Surrogate-model predictions

crystal, theory, remark, work of separation [J/m²]
NiSb (0001) on CdCN2 (01-12), ML-estimated r2SCAN+rVV10, this method failed a lab check: work of separation, 1.62
TaB2 (10-11) on YZn (111), ML-estimated r2SCAN+rVV10, -, 2.84
R-3m KDyS2(0001) on P4/nmm PbBrF(001), ML-estimated r2SCAN+rVV10, -, 0.22
IrGe4 (10-10) on LaCuO2 (01-12), ML-estimated r2SCAN+rVV10, this method failed a lab check: work of separation, 1.1